Substitutional nickel on the bismuth site in SrBi2O4 (space group Pnma) was studied in ML-hybrid DFT (HSE06) (remark: further charges may be stable), where its transition level above valence band (+1/0) equals 0.3 eV.
Within ML-r²SCAN+rVV10, RuAl(110) on NiGe(011) (MnP structure) (remark: this method failed a lab check) is found to have a work of separation of 3.0 J/m².
Within ML-DFT (r2SCAN), LaPd2Cu3 (space group Cmmm) is found to have a predicted band gap of 0.0 eV.
Sr on Rb's site in Rb2NiSe3 (space group Cmcm) was studied in ML-hybrid DFT (HSE06) (remark: further charges may be stable), where its transition level above valence band (+1/0) equals 1.1 eV.
amorphous Ge18Si2Se80 was studied in an ML model of a learned potential, where its density equals 3.9 g/cm³.
Within ML-r²SCAN+rVV10, CsLa2CuOSe3 (space group P3m1) is found to have a shear modulus of 26 GPa.
the PtTe2/MoTe2 monolayer junction was studied in ML-r²SCAN+rVV10, where its unrelaxed work of separation equals 0.3 J/m².
Within ML-r²SCAN+rVV10, glassy La29As36Te35 (remark: a learned potential made the glass) is found to have a Young's modulus of 37 GPa.
Within ML-hybrid DFT (HSE06), chromium sesquiselenide (space group Cm) is found to have an electronic permittivity of 12.
InGaSiTeSe (space group P3m1) was studied in ML-r²SCAN+rVV10, where its mean lattice thermal conductivity with one isotope of each element at 300 K by the Boltzmann equation in r2SCAN equals 11 W/(m K).
Within ML-DD-RSH-CAM, S vacancy in Cu2CdSiS4 (space group I-42m) (remark: further charges may be stable) is found to have a transition level above valence band (0/-1) of 2.5 eV.
Within ML-r²SCAN+rVV10, ThO2(110) [Fm-3m] with an InPS4(100) [I-4] overlayer (remark: this method failed a lab check) is found to have a work of separation of 0.3 J/m².
Within an ML model of the study of a defect (r²SCAN+rVV10, against HSE06's band edges), the osmium interstitial in gallium monosulfide (space group P6_3/mmc) (remark: further charges may be stable) is found to have a defect's formation energy in mid-gap, under the growth that favours it of 3.6 eV.
Within ML-DFT (r2SCAN), amorphous SiO2/HfO2 with a dipole layer of Ti oxide (10.9×10¹⁴ cations/cm²) (remark: a learned potential made the glass; this method failed a lab check; the HfO2 is largely crystalline) is found to have a threshold shift of -0.09 V.
Sc4Co2GaGe(112) (space group P4/mmm) was studied in ML-DFT (r2SCAN), where its work function equals 3.8 eV.
Within ML-DFT (r2SCAN), a neutral Al vacancy in Ti3AlN2 (space group P63/mmc) (Al-rich) is found to have a formation energy of 3.2 eV.
KMgF3(110) covered by CuZn(110) was studied in ML-r²SCAN+rVV10 with HSE06 band edges, where its electron barrier equals 3.5 eV.
Rb2K2SAt2 (space group I4/mmm) was studied in ML-r²SCAN+rVV10, where its electron effective mass equals 0.3 m_e.
Rb2Tl10SbTeBr13 (space group P-1) was studied in ML-hybrid DFT (HSE06), where its electronic permittivity equals 4.8.
Within an ML model of a calculation of effective masses (r²SCAN on HSE06's structure, without spin-orbit coupling), Cu3BiO4 (space group P1) is found to have a mean hole mass of 2.9 mₑ.
Al2O3(0001) [R-3c] with a RbN3(001) [I4/mcm] overlayer was studied in ML-r²SCAN+rVV10 with HSE06 band edges, where its valence offset (film less substrate) equals 0.7 eV.
Within ML-DFT (r2SCAN), KLaTiO4 (space group Pnma) is found to have an electron effective mass of 1.9 m_e.
I4/mmm TiH2(101) on Fm-3m K2Te(110) was studied in ML-r²SCAN+rVV10 with HSE06 band edges (remark: this method failed a lab check), where its electron barrier equals 0.6 eV.
Within an ML model of the study of a defect (r²SCAN, against HSE06's band edges), substitutional palladium on the indium site in Sc3In2Cu3Sb6 (space group C2/c) (remark: further charges may be stable) is found to have a defect's formation energy in mid-gap, under the growth that favours it of 1.3 eV.
amorphous Mo50B50 at 1.797 g/cm³ was studied in ML-r²SCAN+rVV10 (remark: a learned potential made the glass), where its Young's modulus equals 222 GPa.
Ni3Fe4O9(100) (space group C2/m) was studied in ML-DFT (r2SCAN), where its ionization potential equals 5.2 eV.
YMg12 (space group P2_1/m) was studied in ML-DFT (r2SCAN) (remark: without LO-TO splitting), where its highest zone-center phonon equals 327 cm-1.
Within ML-DFT (r2SCAN), Hf6HgZn2C4Bi (space group P2_1/m) is found to have a formation energy of -0.7 eV/atom.
Si2B2O7 (space group C2/m) was studied in ML-DFT (r2SCAN), where its formation energy equals -2.6 eV/atom.
PbTe(111) [Fm-3m] with a SrS(100) [Fm-3m] overlayer was studied in ML-r²SCAN+rVV10 with HSE06 band edges, where its valence offset (film less substrate) equals -1.5 eV.
Within ML-r²SCAN+rVV10, NiPd3O8 (space group R-3m) (at 300 K) is found to have an isotopically pure lattice thermal conductivity of 95 W/(m K).
Within ML-r²SCAN+rVV10, BaSm2Te4 (space group Pnma) is found to have an electron effective mass of 0.4 m_e.